All values below are estimates from a machine-learned model of what the named method would give, not calculations or measurements. Some random noise has been added.

The estimated HSE06 binding energy (energy released when two neutral defects form a neutral pair) for a pair of adjacent defects in Si comprising Cd at a site normally held by Si and a single vacancy is 2.64 eV.
Using estimated HSE06, we find that the neutral-pair binding energy for a complex of interstitial F and an interstitial Al atom at nearest-neighbour separation in SiGe, ordered as zinc blende (the real alloy is random) is 1.1 eV.
The predicted defect-pair binding energy for a defect pair in SiGe (F-43m) with the C_Si substitutional defect next to P on the Ge sublattice (remark: all defects neutral), using estimated HSE06, is 0.1 eV.
We report the estimated HSE06 total binding energy (fully separated minus clustered, neutral charge states throughout) for a vacancy decorated with one S and one Sb on adjacent substitutional sites in Ge (Fd-3m) as 3.5 eV.
At the estimated HSE06 level, the pairwise binding energy for SiGe, ordered as zinc blende (the real alloy is random) with the Cr_Si substitutional defect sitting right next to Ru substituting for Ge (remark: all defects neutral) is 1.07 eV.
Here the binding energy (neutral pair relative to its separate neutral parts, positive if bound) for Cr on the Ge sublattice and one Ru atom in place of a host Si atom side by side in SiGe, ordered as zinc blende (the real alloy is random) is given by estimated HSE06 as 1.4 eV.
Within the estimated HSE06 approximation, the pair binding energy for Pd at a site normally held by Si directly beside an extra Sc atom between lattice sites in silicon (remark: all defects neutral) takes the value 2.1 eV.
When one Li atom in an interstitial position held at the vacancy-centred B2V cluster in Ge is treated with estimated HSE06, the interstitial detachment energy (cost of moving the added interstitial far from the cluster, all species neutral) is about 2.0 eV.
The binding energy (separated minus paired, all defects neutral) that estimated HSE06 assigns to vanadium on a host lattice site and one Zr atom in an interstitial position on neighbouring sites in Si (Fd-3m) is 1.8 eV.
